Estimates for ideal, clean interfaces

[ML-r2SCAN+rVV10] Cu(111) on top of N-terminated Ti3AlN(001) (remark: this method has passed no lab check, and failed one on pairs that react): work of separation = 2.57 J/m²
[ML-r2SCAN+rVV10] La(110) (Fm-3m) covered by NiAl(110) (Pm-3m): work of separation = 2.29 J/m²
[ML-r2SCAN+rVV10] InF3(10-14) (R-3c) covered by Mo3Ga(100) (Pm-3n) (remark: this method failed a lab check: work of separation): work of separation = 2.09 J/m²
[ML-r2SCAN+rVV10] Fm-3m Ca(111) on I4/mcm Zr2Si(101): work of separation = 1.8 J/m²
[ML-r2SCAN+rVV10] AlN(11-20) (P63mc) covered by Cs2PtC2(11-20) (P-3m1): work of separation = 0.71 J/m²
[ML-r2SCAN+rVV10] Nb3Au(110) (Pm-3n) covered by VH2(111) (Fm-3m): work of separation = 3.73 J/m²
[ML-r2SCAN+rVV10] HoNiSb(110) (F-43m) covered by Ni2Ge(001) (Pnma) (remark: this method failed a lab check: work of separation): work of separation = 2.8 J/m²
[ML-r2SCAN+rVV10] Sb2Se3(101) (Pnma) covered by Pd(110) (Fm-3m) (remark: this method failed a lab check: work of separation): work of separation = 2.42 J/m²
[ML-r2SCAN+rVV10] BAs(110) (F-43m) covered by SrZnF4(101) (I41/a): work of separation = 1.18 J/m²
[ML-r2SCAN+rVV10] RuAl(110) on top of CaWO4(112) (remark: this method failed a lab check: a work of adhesion's change between two substrates): work of separation = 0.76 J/m²
[ML-r2SCAN+rVV10] Cu3TaSe4(110) (P-43m) covered by Nb(110) (Im-3m) (remark: this method failed a lab check: work of separation): work of separation = 1.74 J/m²
[ML-r2SCAN+rVV10] Ta2N(11-2-1) (P-31m) covered by CrB4(001) (Pnnm): work of separation = 4.54 J/m²